monoclinic La5Sb2 in C2/c; ML-r²SCAN+rVV10; E_coh (SOC): 4.6 eV atom⁻¹
orthorhombic AgPdO2 in Pmmm; ML-DFT (r2SCAN); E_coh (SOC): 3.6 eV atom⁻¹
rhombohedral Ta2NiFe5B2 in R3m; ML-DFT (r2SCAN); E_coh (SOC): 5.6 eV atom⁻¹
tetragonal ordered Mg1.5Cd2.5CuTe5 in I4_1cd; ML-r²SCAN+rVV10; E_coh (SOC): 2.6 eV atom⁻¹
tetragonal Mg3Co2Pt in P4/mmm; ML-DFT (r2SCAN); E_coh (SOC): 3.4 eV atom⁻¹
tetragonal Sc2PdAu4Ge3 in P-4m2; ML-DFT (r2SCAN); E_coh (SOC): 4.2 eV atom⁻¹
orthorhombic Sr2CaTe3 in Fddd; ML-r²SCAN+rVV10; E_coh (SOC): 4.1 eV atom⁻¹
monoclinic Hf4CoPt3 in Pm; ML-DFT (r2SCAN); E_coh (SOC): 6.5 eV atom⁻¹
monoclinic AgIrNi4 in P2_1/c; ML-DFT (r2SCAN); E_coh (SOC): 4.5 eV atom⁻¹
monoclinic Ba2CuAgBi6 in C2/m; ML-DFT (r2SCAN); E_coh (SOC): 2.6 eV atom⁻¹
V2TeSe6 in C2/m; ML-r²SCAN+rVV10; E_coh (SOC): 3.6 eV atom⁻¹
HfNMn4 in F-43m; ML-DFT (r2SCAN); E_coh (SOC): 4.4 eV atom⁻¹
tetragonal ordered CaAu2In0.5Ga1.5 in P-4m2; ML-DFT (r2SCAN); E_coh (SOC): 3.5 eV atom⁻¹
Zr9Ti2Cr2Sb4 in C2/m; ML-DFT (r2SCAN); E_coh (SOC): 5.0 eV atom⁻¹
tetragonal HfTaVNi3Pd in P4/nmm; ML-DFT (r2SCAN); E_coh (SOC): 5.5 eV atom⁻¹
Al3Au2Zn4 in C2/m; ML-DFT (r2SCAN); E_coh (SOC): 2.8 eV atom⁻¹
RbLuZnSe3 in Cmcm; ML-r²SCAN+rVV10; E_coh (SOC): 4.0 eV atom⁻¹
orthorhombic CuCoIrS4 in Imma; ML-DFT (r2SCAN); E_coh (SOC): 4.3 eV atom⁻¹
triclinic ordered BeAl0.75Ga0.25IO6 in P-1; ML-DFT (r2SCAN); E_coh (SOC): 4.4 eV atom⁻¹
LaNb3O9 in P21/m; ML-DFT (r2SCAN); E_coh (SOC): 6.9 eV atom⁻¹
tetragonal La9AlTe2 in P4/mmm; ML-DFT (r2SCAN); E_coh (SOC): 4.2 eV atom⁻¹
tetragonal TeLi in P4/mmm; ML-DFT (r2SCAN); E_coh (SOC): 2.5 eV atom⁻¹
orthorhombic Zr9Np6Ge15Se5 in Imma; ML-r²SCAN+rVV10; E_coh (SOC): 5.4 eV atom⁻¹
tetragonal MgAl6Sn in P4/mmm; ML-DFT (r2SCAN); E_coh (SOC): 3.1 eV atom⁻¹
LaMgAl2 in P4/nmm; ML-r²SCAN+rVV10; E_coh (SOC): 3.7 eV atom⁻¹
orthorhombic LaTeS in Cmcm; ML-r²SCAN+rVV10; E_coh (SOC): 5.0 eV atom⁻¹
Y2PdZn16 in R3m; ML-DFT (r2SCAN); E_coh (SOC): 2.2 eV atom⁻¹
cubic Hf6Pd7Ir16 in Fm-3m; ML-DFT (r2SCAN); E_coh (SOC): 6.4 eV atom⁻¹
tetragonal ScPdPt6 in P4/mmm; ML-DFT (r2SCAN); E_coh (SOC): 5.5 eV atom⁻¹
tetragonal HfTi2Pd in P4mm; ML-DFT (r2SCAN); E_coh (SOC): 5.2 eV atom⁻¹
IrSi3P2 in P1; ML-DFT (r2SCAN); E_coh (SOC): 5.0 eV atom⁻¹
monoclinic Na3Tl2InO6 in C2/m; ML-DFT (r2SCAN); E_coh (SOC): 3.5 eV atom⁻¹